Estimates for ideal, clean interfaces

| Formula | Functional | Remark | Result |
|---|---|---|---|
| NaInS2 (10-14) grown on GaP (110) | estimated r2SCAN+rVV10 | - | work per unit area to separate the interface into two free surfaces 0.67 J/m^2 |
| BeSe (110) grown on CdTe (110) | estimated r2SCAN+rVV10 | - | work per unit area to separate the interface into two free surfaces 0.23 J/m^2 |
| Pm-3m CoGa(110) on Fm-3m GeTe(110) | estimated r2SCAN+rVV10 | this method failed a lab check: work of separation | work per unit area to separate the interface into two free surfaces 1.86 J/m^2 |
| hexagonal La (0001) grown on SrHg (111) | estimated r2SCAN+rVV10 | - | work per unit area to separate the interface into two free surfaces 1.53 J/m^2 |
| LaSn3 (110) grown on ZnGa2O4 (110) | estimated r2SCAN+rVV10 | this method failed a lab check: work of separation | work per unit area to separate the interface into two free surfaces 1.5 J/m^2 |
| Mg (10-10) grown on TiAlN2 (001) [rock salt (100)] | estimated r2SCAN+rVV10 | - | work per unit area to separate the interface into two free surfaces 1.27 J/m^2 |
| V (110) coating on ReB2 (10−10) | estimated r2SCAN+rVV10 | this method has passed no lab check, and failed one on pairs that react | reversible work per unit area to separate the interface into two free surfaces 6.39 J/m^2 |
| WSi2 (001) grown on Ti5Si4 (001) | estimated r2SCAN+rVV10 | - | work per unit area to separate the interface into two free surfaces 3.87 J/m^2 |
| PtSe2 (0001) grown on AlF3 (0001) | estimated r2SCAN+rVV10 | this method failed a lab check: work of separation | work per unit area to separate the interface into two free surfaces 0.17 J/m^2 |
| Ir3Si4 (100) grown on LaCuO3 (01-12) | estimated r2SCAN+rVV10 | - | work per unit area to separate the interface into two free surfaces 5.12 J/m^2 |
| TiB2 (10-12) grown on Ba2In2O5 (100) | estimated r2SCAN+rVV10 | this method failed a lab check: work of separation | work per unit area to separate the interface into two free surfaces 4.99 J/m^2 |
| Ni3Sn4 (001) grown on Ti2C (100) | estimated r2SCAN+rVV10 | - | work per unit area to separate the interface into two free surfaces 2.47 J/m^2 |
| La (001) coating on Al-ended Ti2AlC (0001) | estimated r2SCAN+rVV10 | this method has passed no lab check, and failed one on pairs that react | reversible work per unit area to separate the interface into two free surfaces 1.95 J/m^2 |
| Hf3Ge (100) grown on CaGeN2 (001) | estimated r2SCAN+rVV10 | this method failed a lab check: work of separation | work per unit area to separate the interface into two free surfaces 3.3 J/m^2 |
| P4/mmm Sr2Nb5O9(001) on P-62m TaN(11-20) | estimated r2SCAN+rVV10 | - | work per unit area to separate the interface into two free surfaces 2.09 J/m^2 |
| Fm-3m TiN(100) on Pnma LaAsTe(101) | estimated r2SCAN+rVV10 | this method failed a lab check: work of separation | work per unit area to separate the interface into two free surfaces 0.72 J/m^2 |